# Neural-network predictions for possibly hypothetical materials (not simulated directly)

When ML platinum diselenide contacted by nickel (111) is calculated with ML-r²SCAN+rVV10 with HSE06 band edges (remark: this method failed a lab check), the Φ_Bn is 1.12 eV.

When ML gallium telluride contacted by iridium (111) is calculated with ML-r²SCAN+rVV10 with HSE06 band edges (remark: this method failed a lab check), the Φ_Bn is 0.82 eV.

When ML bismuth oxyiodide contacted by platinum (100) is calculated with ML-r²SCAN+rVV10 with HSE06 band edges (remark: this method failed a lab check), the Φ_Bn is -0.25 eV.

We ran ML-r²SCAN+rVV10 with HSE06 band edges on ML palladium disulfide contacted by molybdenum (110) (remark: this method failed a lab check) and found that its Φ_Bn is 1.07 eV.

We ran ML-r²SCAN+rVV10 with HSE06 band edges on ML molybdenum diselenide contacted by zirconium (10-10) (remark: this method failed a lab check) and found that its Φ_Bn is 0.84 eV.

When ML bismuth oxychloride contacted by Pt3Sn (111) is calculated with ML-r²SCAN+rVV10 with HSE06 band edges (remark: this method failed a lab check), the Φ_Bn is 0.28 eV.

We ran ML-r²SCAN+rVV10 with HSE06 band edges on monolayer SnS on Ru(10-11) (remark: this method failed a lab check) and found that its Φ_Bn is 0.66 eV.

When ML titanium trisulfide contacted by aluminum (111) is calculated with ML-r²SCAN+rVV10 with HSE06 band edges (remark: this method failed a lab check), the Φ_Bn is 0.16 eV.

We ran ML-r²SCAN+rVV10 with HSE06 band edges on ML zirconium trisulfide contacted by titanium nitride (100) (remark: this method failed a lab check) and found that its Φ_Bn is 0.15 eV.

We ran ML-r²SCAN+rVV10 with HSE06 band edges on ML platinum diselenide contacted by ruthenium (0001) (remark: this method failed a lab check) and found that its Φ_Bn is 1.13 eV.

We ran ML-r²SCAN+rVV10 with HSE06 band edges on ML MoSSe (S side down) contacted by lead (111) (remark: this method failed a lab check) and found that its Φ_Bn is 0.24 eV.

When ML platinum diselenide contacted by gold (111) is calculated with ML-r²SCAN+rVV10 with HSE06 band edges (remark: this method failed a lab check), the Φ_Bn is 0.80 eV.

When monolayer BiOCl on CuZn(110) is calculated with ML-r²SCAN+rVV10 with HSE06 band edges (remark: this method failed a lab check), the Φ_Bn is -0.12 eV.

When monolayer MoTe2 on NiTe2 is calculated with ML-r²SCAN+rVV10 with HSE06 band edges (remark: this method failed a lab check), the Φ_Bn is 0.74 eV.

We ran ML-r²SCAN+rVV10 with HSE06 band edges on monolayer MoSSe (S side down) on VN(100) (remark: this method failed a lab check) and found that its Φ_Bn is 0.20 eV.

When ML zirconium trisulfide contacted by cadmium (10-10) is calculated with ML-r²SCAN+rVV10 with HSE06 band edges (remark: this method failed a lab check), the Φ_Bn is 0.05 eV.

When ML hafnium diselenide contacted by aluminum (100) is calculated with ML-r²SCAN+rVV10 with HSE06 band edges (remark: this method failed a lab check), the Φ_Bn is 0.26 eV.

When monolayer Bi2Se3 on Al(100) is calculated with ML-r²SCAN+rVV10 with HSE06 band edges (remark: this method failed a lab check), the Φ_Bn is -0.80 eV.

We ran ML-r²SCAN+rVV10 with HSE06 band edges on ML tungsten diselenide contacted by gold (110) (remark: this method failed a lab check) and found that its Φ_Bn is 0.72 eV.

We ran ML-r²SCAN+rVV10 with HSE06 band edges on ML bismuth selenide contacted by copper (110) (remark: this method failed a lab check) and found that its Φ_Bn is -0.81 eV.

When ML molybdenum diselenide contacted by tantalum disulfide is calculated with ML-r²SCAN+rVV10 with HSE06 band edges (remark: this method failed a lab check), the Φ_Bn is 1.77 eV.

We ran ML-r²SCAN+rVV10 with HSE06 band edges on ML MoSi2N4 contacted by nickel disilicide (111) (remark: this method failed a lab check) and found that its Φ_Bn is 0.83 eV.

We ran ML-r²SCAN+rVV10 with HSE06 band edges on ML tin diselenide contacted by lead (100) (remark: this method failed a lab check) and found that its Φ_Bn is 0.06 eV.

We ran ML-r²SCAN+rVV10 with HSE06 band edges on ML MoSSe (S side down) contacted by lead (110) (remark: this method failed a lab check) and found that its Φ_Bn is 0.22 eV.

When monolayer Bi2Se3 on As(0001) is calculated with ML-r²SCAN+rVV10 with HSE06 band edges (remark: this method failed a lab check), the Φ_Bn is -0.67 eV.

We ran ML-r²SCAN+rVV10 with HSE06 band edges on ML WSi2N4 contacted by iron (110) (remark: this method failed a lab check) and found that its Φ_Bn is 0.93 eV.

When ML molybdenum diselenide contacted by hafnium (0001) is calculated with ML-r²SCAN+rVV10 with HSE06 band edges (remark: this method failed a lab check), the Φ_Bn is 0.76 eV.

When monolayer SnSe2 on AuAl2(111) is calculated with ML-r²SCAN+rVV10 with HSE06 band edges (remark: this method failed a lab check), the Φ_Bn is 0.07 eV.

When ML gallium selenide contacted by Cu3Au (111) is calculated with ML-r²SCAN+rVV10 with HSE06 band edges (remark: this method failed a lab check), the Φ_Bn is 0.77 eV.

We ran ML-r²SCAN+rVV10 with HSE06 band edges on monolayer ZrS2 on In(101) (remark: this method failed a lab check) and found that its Φ_Bn is 0.28 eV.

We ran ML-r²SCAN+rVV10 with HSE06 band edges on ML WSi2N4 contacted by rhodium ditelluride (remark: this method failed a lab check) and found that its Φ_Bn is 2.03 eV.

When ML α-In2Se3 (octahedral indium down) contacted by palladium (111) is calculated with ML-r²SCAN+rVV10 with HSE06 band edges (remark: this method failed a lab check), the Φ_Bn is -0.20 eV.